All values below are estimates from a machine-learned model of what the named method would give, not calculations or measurements. Some random noise has been added.

The table lists the ML-estimated r2SCAN work of separation (relaxed separated slabs minus the joined interface, per unit area, with the impurity on its preferred side) for an overlayer of In(101) on B-terminated TaB$_2$(0001) with 12.1 F atoms per square nanometre at the buried interface (remark: not checked against measurements) as 0.00 J/m2.
Note that the ML-estimated r2SCAN+rVV10 work of separation (relaxed, with the impurity staying on whichever surface gives the lower energy) for the Ni(001)/TiN(001) interface with Cr at 1/3 monolayer coverage (remark: this method has passed no lab check, and failed one on pairs that react) is 3.90 J/m2.
With ML-estimated r2SCAN, the impurity-modified work of separation for NiAl(110) on WSi-terminated W$_5$Si$_3$(110) with Cr at a coverage of 0.17 ML between them (remark: not checked against measurements) is about 2.73 J/m2.
Within the ML-estimated r2SCAN+rVV10 approximation, the work of separation (relaxed separated slabs minus the joined interface, per unit area, with the impurity on its preferred side) for a layer of Cu$_3$Au(111) on a substrate of Al-terminated Ti$_2$AlN(0001) with P at a coverage of 0.62 ML sandwiched between them (remark: this method has passed no lab check, and failed one on pairs that react) takes the value about 1.8 J/m2.
Result for an overlayer of TiAl(101) on polar orthorhombic hafnia-structured HfO$_2$(110) with Al at a coverage of 0.20 ML at the buried interface (remark: this method failed a lab check: a work of adhesion's change between two substrates), ML-estimated r2SCAN+rVV10 level, relaxed separation work (lower of the values for leaving the impurity on the film or on the substrate): about 1.6 J/m2.
Note on the Tl(0001)-on-MoSi$_2$(001) interface carrying Mg impurities at 2.0e14 cm⁻² (remark: not checked against measurements): relaxed adhesion energy (work per area to split the interface, minimized over which surface keeps the impurity) with ML-estimated r2SCAN is 0.9 J/m2.
ML-estimated r2SCAN+rVV10 relaxed work of separation (cost per unit area of detaching the film, with the impurity on the more favourable face) for the Ru(0001)/tungsten carbide-structured TaN(10$\bar{1}$0) interface after the addition of 11.9 atoms/nm² of Cl (remark: this method has passed no lab check, and failed one on pairs that react): about 1.1 J/m2.
Within the ML-estimated r2SCAN approximation, the film-substrate work of separation (including relaxation, with the impurity remaining on the surface where it is more stable) for the interface between Tl(0001) and TaN-terminated Ta$_2$N(11$\bar{2}$1) containing Si at 4.9 atoms per nm² (remark: not checked against measurements) takes the value 1.1 J/m2.
For a system consisting of Pt(001) on La$_2$SiO$_5$(100) with 13.3 Si atoms per square nanometre where the two meet (remark: this method failed a lab check: a work of adhesion's change between two substrates), the ML-estimated r2SCAN+rVV10 interfacial work of separation is 1.34 J/m2.
The short answer is that the ML-estimated r2SCAN+rVV10 relaxed work of adhesion for Ca(111)/B-terminated W$_2$B(001) with an amount of O equivalent to 1.56 ML between film and substrate (remark: this method has passed no lab check, and failed one on pairs that react) is 0.6 J/m2.
The value we adopt for the ML-estimated r2SCAN work of separation of an overlayer of La(111) on B-terminated ZrB$_2$(0001) with 7.7e14 Cl atoms per square centimetre at the buried interface (remark: not checked against measurements) is 2.90 J/m2.
